Estimated by a model fitted to DFT

estimated r2SCAN+rVV10 gives HfSi(210) (FeB structure) with an Os(0001) overlayer (remark: this method has passed no lab check, and failed one on pairs that react) an interface separation energy of 4.63 J/m2.
estimated r2SCAN+rVV10 predicts that ZrSiS(001) [P4/nmm] on HfB12(100) [Fm-3m] has a work of separation per unit area of 1.56 J/m2.
estimated r2SCAN+rVV10 gives P63/mcm Y5Si3(0001) on P-3m1 Pr2O2Se(0001) (remark: this method failed a lab check: work of separation) a work of separation per unit area of 1.58 J/m2.
estimated r2SCAN+rVV10 gives ZrGe2(021) [Cmcm] on Ta(110) [Im-3m] a work of separation per unit area of 3.6 J/m2.
estimated r2SCAN+rVV10 gives P63/mmc Ho(0001) on Cmcm YGe(111) a work of separation per unit area of 2.21 J/m2.
estimated r2SCAN+rVV10 gives HfIr3(100) [Pm-3m] on Zr3Te(100) [I-4] a work of separation per unit area of 4.89 J/m2.
estimated r2SCAN+rVV10 predicts that I4/mcm Co2B(101) on P63/mmc WS2(0001) (remark: this method failed a lab check: work of separation) has a work of separation per unit area of 0.81 J/m2.
estimated r2SCAN+rVV10 gives CaCl2(010) [Pnnm] on MnPS3(001) [C2/m] a work of separation per unit area of 0.19 J/m2.
estimated r2SCAN+rVV10 gives ZrB12(110) [Fm-3m] on Ti3SiC2(0001) [P63/mmc] a work of separation per unit area of 5.44 J/m2.
estimated r2SCAN+rVV10 predicts that TiRu(111) [Pm-3m] on PbTiO3(100) [P4mm] (remark: this method failed a lab check: work of separation) has a work of separation per unit area of 2.7 J/m2.
estimated r2SCAN+rVV10 predicts that Fm-3m Li3Sb(111) on R-3m RbLuSe2(10-14) has a work of separation per unit area of 0.6 J/m2.
estimated r2SCAN+rVV10 predicts that TaSi2(0001) (C40 structure) with a Pt(001) overlayer (remark: this method has passed no lab check, and failed one on pairs that react) has an interface separation energy of 5.2 J/m2.